Surrogate-model predictions:

## tetragonal Mg3BN3 (P4/mmm), Rh replacing Mg
an ML model of the study of a defect (r2SCAN, against HSE06's band edges, with one trapped carrier's self-interaction removed) results
remark: further charges may be stable
defect formation energy at mid-gap under the most favorable growth conditions: 1.94 eV